# ML estimates for real and hypothetical materials (not first-principles results)

* Y2Zr3Sn in Pmm2: ML-r2SCAN meta-GGA plasma frequency 2.49 eV
* Ni$_{2}$NbO$_{7}$P in Cm: ML-r2SCAN+U (remark: without LO-TO splitting) highest phonon wavenumber at q = 0 (without LO–TO splitting) 1078 cm⁻¹
* zinc orthostannate (Zn$_{2}$SnO$_{4}$) in Imma, N$_{O}$: ML-HSE06 hybrid DFT (remark: further charges may be stable) charge-state transition level (0/-) referenced to the VBM 1.39 eV
* FeGa3 in P42/mnm, interstitial H, in the growth that favours it most: ML-r2SCAN with HSE06 band edges (remark: further charges may be stable) formation energy for E$_{F}$ in the middle of the band gap 0.87 eV
* MnMgTe$_{2}$ in Pmn2$_{1}$: ML-r2SCAN+rVV10 K$_{0}$ 40.5 GPa
* yttrium(III) telluride (Y$_{2}$Te$_{3}$) in Fddd, H$_{i}$: an ML model of the study of a defect (r2SCAN+rVV10, against HSE06's band edges) (remark: further charges may be stable) ΔE$_{f}$ of the defect at midgap under optimal growth conditions for its formation 1.67 eV
* NiRhSr$_{2}$Si$_{4}$ in Amm2: ML-r2SCAN meta-GGA predicted electronic band gap 0.00 eV
* amorphous Si$_{0.37}$La$_{0.3}$Sc$_{0.26}$Ta$_{0.07}$O$_{x}$: ML-r2SCAN meta-GGA (remark: a learned potential made the glass) predicted band gap including tail states 4.33 eV